Every entry in this file is a machine-learned estimate of what the listed functional would return, not a calculated or measured result. Some random noise has been added.

With surrogate HSE06, the binding energy (drop in energy from two distant neutral defects to one neutral pair) for the Sc_Ge substitutional defect as a nearest neighbour of interstitial S in quartz-type GeO2 is 2.2 eV.
The surrogate HSE06 data give the neutral-pair binding energy (positive when the pair is more stable than its separate neutral parts) for one Sb atom in place of a host Zn atom directly beside the S-on-Se substitution in zinc-blende ZnSe as 1.0 eV.
Surrogate HSE06 predicts the binding energy (separated minus paired, all defects neutral) for a pair of adjacent defects in bixbyite Y2O3 comprising C at a site normally held by O and one Nb atom in an interstitial position to be 6.2 eV.
Result for the nearest-neighbour configuration of an extra W atom between lattice sites and one Be atom in place of a host Ti atom in anatase TiO2 (remark: all defects neutral), surrogate HSE06 level, binding energy: about 5.0 eV.
System: Ga substituting for Al and an interstitial H atom on neighbouring sites in Al2O3 (C2/m); functional: surrogate HSE06; pair binding strength (energy by which the neutral pair lies below its separate neutral constituents): 1.6 eV.
Within the surrogate HSE06 approximation, the neutral binding energy (referenced to the two isolated neutral defects, positive if pairing is favoured) for the N_i defect paired with the W_i defect at nearest-neighbour distance in fluorite CaF2 takes the value about 8.8 eV.
Density functional theory with surrogate HSE06 puts the binding energy (drop in energy from two distant neutral defects to one neutral pair) for Al substituting for W with Mn at a site normally held by W as its nearest neighbour in bulk 2H-WSe2 at about 0.60 eV.
Note that the surrogate HSE06 defect binding energy (pair and separate parts all uncharged, positive means bound) for a complex of Bi occupying one C site and a single Al interstitial at nearest-neighbour separation in 3C-SiC is -0.2 eV.
Result for Ge at a site normally held by La immediately neighbouring As occupying one La site in hexagonal La2O3 (remark: all defects neutral), surrogate HSE06 level, defect-pair binding energy: 1.2 eV.
Based on surrogate HSE06, the binding energy (drop in energy from two distant neutral defects to one neutral pair) for the 1NN complex of the Mg_Sn substitutional defect with the Na interstitial in SnO2 (P42/mnm) is estimated at about 3.0 eV.
For the binding energy (neutral pair relative to its separate neutral parts, positive if bound) of the nearest-neighbour configuration of one Cr atom in an interstitial position and a single Cl atom replacing O in monoclinic ZrO2, surrogate HSE06 yields about -0.34 eV.
